Output of a DFT surrogate for known or invented materials:

AlGaAs2 covered by amorphous YO1.29N0.14; ML-r²SCAN with hybrid band edges (remark: a learned potential made the glass; this method failed a lab check); electron barrier: 0.99 eV
InP covered by amorphous Ca0.7Hf0.3O1.11N0.12; ML-r²SCAN with hybrid band edges (remark: a learned potential made the glass; this method failed a lab check); electron barrier: 2.21 eV
4H-SiC covered by amorphous Be2La2O5; ML-r²SCAN with hybrid band edges (remark: a learned potential made the glass; this method failed a lab check); electron barrier: 0.77 eV
InAs covered by amorphous Tm0.5Zn0.5O0.91N0.23; ML-r²SCAN with hybrid band edges (remark: a learned potential made the glass; this method failed a lab check; 4f levels left out); electron barrier: 1.98 eV